At the ML-r2SCAN+rVV10 level, HgMn4O5 in I4/m, No. 87 shows a bulk modulus of 151 GPa.

At the ML-r2SCAN level, MgCr6Ni6Ag in R-3m, No. 166 shows a bulk modulus of 134 GPa.

At the ML-r2SCAN+U level, Ni9O10 in P21/c, No. 14 shows a bulk modulus of 192 GPa.

According to ML-r2SCAN+U, Mn3Cd3CuNi2H3O15 in P1 has a bulk modulus of 135 GPa.

At the ML-r2SCAN+U+rVV10 level, ScGeMoO6 in P42nm shows a bulk modulus of 236 GPa.

According to ML-r2SCAN+rVV10, Cu2CdTiS4 in R-3 has a bulk modulus of 69 GPa.

At the ML-r2SCAN+rVV10 level, AgSb6Te10 in R-3m, No. 166 shows a bulk modulus of 35 GPa.

At the ML-r2SCAN+U level, FeSc2AlO6 in P31m shows a bulk modulus of 198 GPa.

At the ML-r2SCAN level, Sc4V2Al3C3 in C2/c, No. 15 shows a bulk modulus of 120 GPa.

According to ML-r2SCAN, BaRa3La12Zn16 in Pmmn has a bulk modulus of 36 GPa.

According to ML-r2SCAN, TiNb2C3 in P-3m1 has a bulk modulus of 297 GPa.

At the ML-r2SCAN level, Y6Mg23Ru in Fm-3m shows a bulk modulus of 44 GPa.